Formula & Symmetry & System & Functional & Remark & Result \\
\hline
V3Pt on 4H-SiC(0001) & - & - & ML-r2SCAN & - & interfacial energy σ 1.76 J m-2 \\
Al3InGa8N12 & #36 & Al-site vacancy & ML-r2SCAN with HSE06 band edges & further charges may be stable & acceptor ionization energy (0/−1) 1.66 eV \\
ML WSi2N4 contacted by CoSi2(110) & - & - & ML-r2SCAN+rVV10 with HSE06 band edges & this method failed a lab check & electron injection barrier 1.78 eV \\
C16H10N4O2 & #2 & - & ML-r2SCAN+rVV10 & - & formation energy -0.02 eV/atom \\